Properties predicted by machine learning (not first-principles results).

Calculations on CuAu(101) in contact with wurtzite-structured ZnO(10−10) with ML-r2SCAN+rVV10 with HSE06 band edges yield a ΦBn of 0.4 eV.
Calculations on Pt(111) on Si-ended La2SiO5(010) (X1 oxyorthosilicate structure) with ML-r2SCAN+rVV10 with HSE06 band edges yield a ΦBn of 3.2 eV.
With ML-r2SCAN+rVV10 with HSE06 band edges, we obtain for AgMg(110) in contact with TiO2(100) (rutile type) a ΦBn of 0.3 eV.
Calculations on Cu3Au(111) in contact with B-type pentoxide-structured Nb2O5(100) with ML-r2SCAN+rVV10 with HSE06 band edges yield a ΦBn of 0.3 eV.
With ML-r2SCAN+rVV10 with HSE06 band edges, we obtain for Mo(110) in contact with ZrO2(001) (baddeleyite type) a ΦBn of 1.2 eV.
Calculations on Nb(110) in contact with baryte-structured BaSO4(001) with ML-r2SCAN+rVV10 with HSE06 band edges yield a ΦBn of 2.9 eV.
With ML-r2SCAN+rVV10 with HSE06 band edges, we obtain for Sn(100) in contact with Si-terminated X1 oxyorthosilicate-structured La2SiO5(010) a ΦBn of 2.2 eV.
Calculations on Al(111) on ZrSiO4(101) (zircon structure) with ML-r2SCAN+rVV10 with HSE06 band edges yield a ΦBn of 1.9 eV.
With ML-r2SCAN+rVV10 with HSE06 band edges, we obtain for Pb(001) in contact with Al-terminated γ-LiAlO2-structured LiAlO2(101) a ΦBn of 3.0 eV.
With ML-r2SCAN+rVV10 with HSE06 band edges, we obtain for CuAu(101) in contact with ZrO2(001) (baddeleyite type) a ΦBn of 1.5 eV.
Calculations on Ru(0001) in contact with TiO2(110) (rutile type) with ML-r2SCAN+rVV10 with HSE06 band edges yield a ΦBn of 0.5 eV.
Calculations on Cr(110) in contact with orthorhombic perovskite-structured SrHfO3(001) with ML-r2SCAN+rVV10 with HSE06 band edges yield a ΦBn of 1.3 eV.
Calculations on Nb(110) in contact with lithium niobate-structured LiTaO3(10−10) with ML-r2SCAN+rVV10 with HSE06 band edges yield a ΦBn of 0.8 eV.
With ML-r2SCAN+rVV10 with HSE06 band edges, we obtain for Na(110) in contact with rock salt-structured ScN(001) a ΦBn of -0.4 eV.
Calculations on Mo(110) on ZnAl2O4(001) (spinel structure) with ML-r2SCAN+rVV10 with HSE06 band edges yield a ΦBn of 2.2 eV.
Calculations on Pb(111) in contact with trigonal boria-structured B2O3(01−11) with ML-r2SCAN+rVV10 with HSE06 band edges yield a ΦBn of 2.6 eV.
Calculations on Ru(0001) in contact with olivine-structured BeAl2O4(101) with ML-r2SCAN+rVV10 with HSE06 band edges yield a ΦBn of 4.7 eV.
Calculations on Pt(001) in contact with orthorhombic perovskite-structured YAlO3(100) with ML-r2SCAN+rVV10 with HSE06 band edges yield a ΦBn of 4.0 eV.
With ML-r2SCAN+rVV10 with HSE06 band edges, we obtain for Co(0001) on ZnWO4(010) (wolframite structure) a ΦBn of 0.6 eV.
Calculations on V(110) in contact with Sr-terminated orthorhombic perovskite-structured SrZrO3(010) with ML-r2SCAN+rVV10 with HSE06 band edges yield a ΦBn of 0.8 eV.
With ML-r2SCAN+rVV10 with HSE06 band edges, we obtain for Au(111) in contact with Ti-terminated orthorhombic perovskite-structured CaTiO3(010) a ΦBn of 1.0 eV.
With ML-r2SCAN+rVV10 with HSE06 band edges, we obtain for Pb(111) in contact with B-type pentoxide-structured Ta2O5(100) a ΦBn of 0.4 eV.
Calculations on Hf(0001) in contact with molybdite-structured MoO3(100) with ML-r2SCAN+rVV10 with HSE06 band edges yield a ΦBn of 0.4 eV.
Calculations on CuAu(101) in contact with orthorhombic perovskite-structured LaGaO3(120) with ML-r2SCAN+rVV10 with HSE06 band edges yield a ΦBn of 2.7 eV.
Calculations on Al3Sc(111) on ThO2(110) (fluorite structure) with ML-r2SCAN+rVV10 with HSE06 band edges yield a ΦBn of 2.3 eV.
With ML-r2SCAN+rVV10 with HSE06 band edges, we obtain for Al(111) in contact with thortveitite-structured Sc2Si2O7(110) a ΦBn of 1.4 eV.
With ML-r2SCAN+rVV10 with HSE06 band edges, we obtain for Os(0001) in contact with matlockite-structured LaOBr(001) a ΦBn of 1.7 eV.
Calculations on Rh(001) on LiYF4(101) (scheelite structure) with ML-r2SCAN+rVV10 with HSE06 band edges yield a ΦBn of 4.6 eV.
With ML-r2SCAN+rVV10 with HSE06 band edges, we obtain for Mo(110) in contact with litharge-structured PbO(001) a ΦBn of 0.6 eV.
With ML-r2SCAN+rVV10 with HSE06 band edges, we obtain for Ir(001) in contact with SrO-terminated cubic perovskite-structured SrTiO3(001) a ΦBn of 1.0 eV.
With ML-r2SCAN+rVV10 with HSE06 band edges, we obtain for Al(001) in contact with SiO2(101) (α-cristobalite type) a ΦBn of 3.6 eV.
Calculations on Sn(100) in contact with pseudobrookite-structured Ta3N5(011) with ML-r2SCAN+rVV10 with HSE06 band edges yield a ΦBn of 0.0 eV.